Surrogate-model predictions (not calculations)

At the ML-r²SCAN+rVV10 level, the Sb(0001)/HfN(110) interface shows a spacing of 2.5 Å.
According to ML-r2SCAN, Zr2Sc9Nb8In2 (Cmme) has a lowest plasmon of 15 eV.
According to ML-r²SCAN+rVV10, ordered Mg0.2Cd0.8Te (R3m) has a Poisson ratio of 0.36.
According to ML-DD-RSH-CAM, germanium at the arsenic position (Ge_As) in As2Mg (I4122) (remark: further charges may be stable) has a transition level below conduction band (0/-1) of 0.9 eV.
At the ML-r²SCAN+rVV10 level, ordered Mg0.4Hg0.2Zn0.4Se (I-4m2) (at a temperature of 300 K) shows a median lifetime (heat carriers) of 7 ps.
At the ML-r²SCAN+rVV10 level, FKS2Th (P21/m) shows a distance to the next conduction band of 0.2 eV.
At the ML-r²SCAN+rVV10 level, AsCdRb (P63/mmc) shows a transverse sound speed of 2.0 km/s.
At the ML-r2SCAN level, a (001) slab of CsInO7P2 (P21/c) (from the bulk band edges) shows an electron affinity of 2.5 eV.
According to ML-r²SCAN+rVV10, V3B4(001) on Cr(111) has a shortest distance across of 2.2 Å.
According to ML-r2SCAN, Co12CuFe7MnSn7 (F-43m) has a size of the spin polarisation at Fermi level of 40 %.
At the ML-r2SCAN level, Ga2VZn (I-4m2) shows a reflectance (550 nm) of 48 %.
At the ML-r2SCAN level, CoFe6Zn (R-3m) shows an interband ε2 (1.5 eV) of 23.